Surrogate-model predictions

* HfZrO4 (HZO) in Pc, Ca_Zr-P_Hf associate, alloy with ordered site occupancy: estimated DFT-HSE06 pair binding energy for Ca_Zr (q = -2) + P_Hf (q = -1) → (Ca_Zr-P_Hf) (q = -3) (isolated defects minus complex) 0.15 eV